Estimated by a model fitted to DFT

ML-estimated HSE06 run on rutile SnO2 (P42/mnm), Li on Sn's site next to a vacancy of O finished: binding energy E_b (Fermi level in the middle of the gap, energy released on pairing) = 3.21 eV
surrogate HSE06 run on α-aluminum oxide, C-Nb pair (C_O–Nb_Al) finished: binding energy E_b (neutral defects, energy released on pairing) = 4 eV
ML-estimated HSE06 run on wurtzite aluminum nitride (P6_3mc), Re-Na pair (Re_Al–Na_i) finished: binding energy E_b (Re_Al^{0} + Na_i^{+} → (Re_Al–Na_i)^{+}, energy released on pairing) = 0.37 eV
surrogate HSE06 run on zinc-blende GaAs (F-43m), C on Ga's site next to interstitial Cl finished: binding energy E_b (C_Ga^{+} + Cl_i^{-} → (C_Ga–Cl_i)^{0}, energy released on pairing) = 1.18 eV